Estimates, from a fitted model

Panel (b): AgO2, room-temperature ML-estimated Debye temperature 340 K.
The room-temperature ML-estimated Debye characteristic temperature in AgGe₂S₂ is 226 K.
In RbVS₂, ML-estimated Debye θ is 235 K.
Take the ML-estimated Debye temperature θ_D of MnTb3 to be 170 kelvins.